Estimates from a network trained on simulations

an ML model of a learned potential gives melt-quenched amorphous Al₃₀.₃Sr₆.₁Ge₄O₅₉.₆ a mass per unit volume of 3.28 g/cm³.
ML-r2SCAN+rVV10 with HSE06 band edges predicts that Pm-3m LaPd3(100) on P-62m SrP(10-10) (remark: this method failed a lab check) has a Φ_Bn of 0.56 eV.
an ML model of the study of adsorption in HSE06+D4 (starting from r2SCAN's structures) gives the (001) surface of BaAuIn2Al (P2) an adsorption energy E_ads of OH calculated using HSE06 with the D4 dispersion correction of -1.45 eV.
ML-r2SCAN gives the (100) surface of LiInO2 (I41/amd) an ionization potential of 5.51 eV.
ML-r2SCAN gives amorphous iron-tantalum-boron (80 at.% Fe, 7 at.% Ta and 13 at.% B) (remark: a learned potential made the glass) a density (d) of 8.51 g/cm³.
ML-r2SCAN+rVV10 gives C₁₂H₁₆Te₂ (R3̄m, no. 166) a predicted bandgap of 2.72 eV.
ML-r2SCAN+U gives MoNaO₆Sr₃ (C2/c, no. 15) a ΔH_f of -2.70 eV/atom.
ML-HSE06+SOC gives In₀.₂₅Ga₀.₇₅As/In₀.₃₇₅Al₀.₆₂₅As₀.₇₅Sb₀.₂₅, pseudomorphic on GaAs(001) (remark: this method failed a lab check) a conduction band lineup (second layer measured from the first layer) of 0.41 eV.